Output of a DFT surrogate for materials that may not exist:

ML-r²SCAN run on Sr17LaCoTi6Ge2O36 [I4mm] finished: ε_elec from r2SCAN = 4.58
ML-r²SCAN run on aluminum indium arsenide (Al₅In₂As₇) [P622] finished: ε_elec from r2SCAN = 9.5
ML-HSE06 run on Al2Hf2O7 [Fd-3m] finished: high-frequency dielectric constant = 4.09
ML-r²SCAN and HSE06 run on Ba1 O6 Rh1 Te1 [P312] finished: high-frequency dielectric constant = 3.98
ML-HSE06 run on BaZn4S5 [P213] finished: high-frequency dielectric constant = 5.18
ML-r²SCAN and HSE06 run on Al24 Ge1 O48 Si5 [P2/m] finished: high-frequency dielectric constant = 2.74
ML-HSE06 run on F8 Ge1 Zn3 [Cm] finished: high-frequency dielectric constant = 2.27
ML-HSE06 run on Ac2Pd2O7 [Fd-3m] finished: high-frequency dielectric constant = 7.06
ML-r²SCAN run on C17H15BrN2O2 [P-1] finished: ε_elec from r2SCAN = 3.07
ML-HSE06 run on strontium palladium oxide (Sr₂Pd₃O₈) [C2/m] finished: high-frequency dielectric constant = 5.38
ML-r²SCAN run on Al8 Ge3 O24 Pd1 Sr4 [Pbca] finished: high-frequency dielectric constant = 3.15
ML-r²SCANh run on B8 Be1 O22 Sr9 [R3̄c] finished: high-frequency dielectric constant = 2.73
ML-r²SCANh run on Na2Te2O7 [Imma] finished: high-frequency dielectric constant = 3.32
ML-r²SCAN run on lead magnesium nickel oxide (PbMg₈Ni₇O₁₆) [P1̄] finished: ε_elec from r2SCAN = 4.55
ML-HSE06 run on Bi1 C4 Cs1 N4 S4 [P2₁2₁2] finished: high-frequency dielectric constant = 3.73
ML-r²SCAN run on calcium magnesium chromium nitride (CaMg₂CrN₄) [Pmn2₁] finished: high-frequency dielectric constant = 5.56
ML-r²SCAN+U and HSE06 run on lithium bismuth vanadium oxide (LiBi₂VO₆) [Cc] finished: high-frequency dielectric constant = 4.65
ML-r²SCAN+U and HSE06 run on Al1 Ca3 Fe13 O24 Ra3 [P2₁] finished: high-frequency dielectric constant = 4.33
ML-HSE06 run on zinc calcium nitride (ZnCaN₂) [C2/m] finished: high-frequency dielectric constant = 5.54
ML-r²SCAN and r²SCAN+rVV10 run on I1 K2 N3 [P4/mbm] finished: high-frequency dielectric constant = 2.79
ML-r²SCAN and r²SCAN+rVV10 run on Br(C₄H₄N₂)(NO₂) [C2/c] finished: high-frequency dielectric constant = 3.12
ML-r²SCAN and r²SCAN+rVV10 run on Ag2HgSiTe2Se2 [C2] finished: high-frequency dielectric constant = 9.9
ML-r²SCAN run on gadolinium indium gallium oxide (Gd₉In₂GaO₁₈) [R3̄] finished: high-frequency dielectric constant = 4.10
ML-r²SCAN run on sodium thallium bromide (NaTlBr₄) [P2₁/c] finished: ε_elec from r2SCAN = 3.58